Estimated by a model fitted to DFT

HfO2 (Pca21), Li on Hf's site next to interstitial vanadium (V, which isn't a vacancy)
functional: ML-predicted HSE06
remark: shallow levels aren't counted
(3+/2+) defect level above the top of the valence band: 0.48 eV

m-zirconium oxide, Sc$_\text{Zr}$–Cu$_\text{i}$
functional: ML-predicted HSE06
remark: shallow levels aren't counted
(+/0) defect level above the top of the valence band: 2.67 eV

θ-aluminium oxide (C2/m, no. 12), P$_\text{O}$–Vac$_\text{Al}$
functional: ML-estimated HSE06
remark: shallow levels aren't counted
(3-/4-) defect level above the top of the valence band: 4.76 eV

cubic yttrium(III) oxide, W$_\text{Y}$–H$_\text{i}$
functional: ML-predicted HSE06
remark: shallow levels aren't counted
acceptor ionization energy (0/-): 4.79 eV